Predictions of a model fitted to DFT for possibly hypothetical materials:

ML-r2SCAN+rVV10 run on SnCu2PS4F (No. 4) finished: electron effective mass = 0.73 m_e
ML-r2SCAN run on SrRb2P2O7 (No. 15) finished: electron effective mass = 0.49 m_e
ML-r2SCAN run on Ga4Zn2Te7 (No. 15) finished: electron effective mass = 0.40 m_e
ML-r2SCAN run on NbLi4KO5 (No. 2) finished: electron effective mass = 5.2 m_e